Machine-learning estimates, not calculations

Formula	Method	Remark	Ideal work of separation [J m-2]
I4/mcm CoSn2(110) on I4/mcm Hf2Ge(112)	estimated r2SCAN+rVV10	-	3.1
WC-type ZrTe (11-20)/orthorhombic SrSnO3 (010) interface	estimated r2SCAN+rVV10	this method failed a lab check: work of separation	2.3
P63/mmc Ti2GaN(0001) on R-3m Bi(01-12)	estimated r2SCAN+rVV10	-	3.1
orthorhombic TiSi (001)/rhombohedral BiI3 (0001) interface	estimated r2SCAN+rVV10	this method failed a lab check: work of separation	0.7
hexagonal WN (10-10)/orthorhombic TlF (100) interface	estimated r2SCAN+rVV10	this method failed a lab check: work of separation	0.5
orthorhombic PdGe (111)/orthorhombic Nb3B4 (101) interface	estimated r2SCAN+rVV10	-	3.5
R-3m YOF(0001) on R-3m Ba3Nb2O8(0001)	estimated r2SCAN+rVV10	-	0.3
trigonal IrGe4 (10-11)/cubic CoSi2 (111) interface	estimated r2SCAN+rVV10	-	2.3